For U3SrNa4O12, the room-temperature ML-estimated volume per atom V₀ is 14.5 Å³.